Surrogate-model predictions

Compound; Symmetry; System; Functional; Remark; Result
monoclinic HfO2; P21/c; P atom occupying a Hf site paired with S substituting for O; ML-predicted HSE06; -; binding energy for all-neutral constituents 1.46 eV
β-Si3N4; P63/m; Zr substituting for Si and substitutional Al on the Si site side by side; ML-HSE06; -; complex binding energy with E_F at mid-gap -0.03 eV
HfZrO4; Pc; Y_Zr-V_Zr pair, an ordered alloy; surrogate HSE06; -; binding energy (positive if they attract) (Y_Zr(-1) + v_Zr(-2) → Y_Zr–v_Zr(-3)) 0.05 eV
α-quartz SiO2; -; Re_Si substitutional defect and one Ga atom in place of a host O atom on neighbouring sites; ML-predicted HSE06; shallow levels aren't counted; transition level above valence band (+1/0) 3.63 eV
HfSiO4; I41/amd; interstitial N atom in the -1 charge state, zircon-type; ML-predicted HSE06; -; hopping barrier for long-range diffusion 1.35 eV
4H-SiC; -; Al_C-Al_Si pair; ML-predicted HSE06; -; neutral complex dissociation energy 1.64 eV
YF3; Pnma; migration of interstitial Be, orthorhombic, charge +2; ML-predicted r2SCAN; -; diffusion barrier 0.95 eV
zinc-blende ZnS; -; Zr_Zn bound to a nearest-neighbour Zn vacancy in charge state 0; ML-predicted r2SCAN; -; migration barrier 1.59 eV
monoclinic Ga2O3; -; nearest-neighbour pair of the Mo_Ga substitutional defect and the Ga interstitial; ML-predicted HSE06; -; pair binding energy (Mo_Ga(0) + Ga_i(+1) + 2 e⁻ → Mo_Ga–Ga_i(-1)) 0.8 eV
theta-Al2O3; C2/m; single Al vacancy in the first coordination shell of Cd occupying one Al site; ML-HSE06; shallow levels aren't counted; +2/+1 level, VBM-referenced 0.12 eV
zinc-blende GaAs; -; diffusing Zr interstitials with charge 0; estimated r2SCAN; -; rate-limiting migration barrier 1.72 eV
cuprite Cu2O; -; F_O-N_O pair; ML-estimated HSE06; shallow levels aren't counted; +1/0 charge-state transition energy above the VBM 0.22 eV